# Output of a DFT surrogate for materials that may not exist

Within ML-r²SCAN, lanthanum phosphate (LaPO$_{4}$) (P3$_{2}$) is found to have a net magnetic moment of 0.000 μB per atom. Cu2 I2 S1 (P-3c1) was studied in ML-r2SCAN+rVV10, where its density equals 5.28 g/cm³.